Estimated by a model fitted to DFT

orthorhombic RuB₂(100)/orthorhombic CrSBr(001) junction; ML-estimated r2SCAN+rVV10 (remark: this method failed a lab check: work of separation); separation work 0.44 J/m2